Surrogate-model predictions for materials that may not exist (not first-principles results)

Calculations on Mg5Pd2Si4 [Pbam] with ML-r2SCAN yield an estimated electronic band gap of 0.00 eV.

With ML-r2SCAN, we obtain for Ba2Nb3O9 [P-3m1] an estimated electronic band gap of 0.00 eV.

Calculations on Fe4Ge3Cu [I4/mmm] with ML-r2SCAN yield an estimated electronic band gap of 0.00 eV.

Calculations on BaPdP2O8 [P-3] with ML-r2SCAN yield an estimated electronic band gap of 2.09 eV.

Calculations on TaRuAu [Pmmn] with ML-r2SCAN yield an estimated electronic band gap of 0.00 eV.

Calculations on Ba9Ca3Sn4Ge2O24 [Fmm2] with ML-r2SCAN+U yield an estimated electronic band gap of 3.53 eV.

Calculations on Nd2Mn3Te3O18 [P321] with ML-r2SCAN+rVV10 (remark: 4f levels left out) yield an estimated electronic band gap of 2.54 eV.

Calculations on gold monocyanide [P6mm] with ML-r2SCAN+rVV10 yield an estimated electronic band gap of 1.13 eV.